Estimates, from a fitted model

For each compound: ML-estimated shear modulus [GPa]; ML-estimated heat of formation [eV/atom]; ML-estimated modulus of compression [GPa]
DyGeIn4 20.3 -0.35 58
HAlCr2O8 28.2 -1.92 39.5
B6S 188 -0.42 180
TiCoCa 20.8 -0.11 44.8
Gd3Si2 43.3 -0.80 65
I3C 5.4 0.33 9.0
Nd2LaCu3O7 60 -2.45 120
Rb3BaCl5 8.6 -2.49 18.4
Cr2AlB 127 -0.30 176
Sr0.97La0.03 5.6 -0.01 12.3
Ni(CoHf)2 55 -0.44 165
LuZn2 43.6 -0.42 77
Sm2Hf2O7 94 -3.84 175
cubic Sr0.92Ca0.08TiO3 [Pm-3m] 110 -3.47 171
Ba0.42Ni4P5.93Sn6.07 55 -0.36 100
monoclinic YbDyO3 [C2/c] 76 -3.84 157
Cs3MnGe2O7 18.8 -2.05 45.1
Ti0.94Si0.06 52 -0.15 110
BaCaCdSb2 22.4 -0.94 37.1
SrEu2SO3 44.2 -3.10 101
Dy0.06Er0.94 28.1 -0.09 44.6
ErGaF4 23.8 -3.41 51
Ni5Si3 73 -0.49 189
europium orthotantalate 75 -3.44 170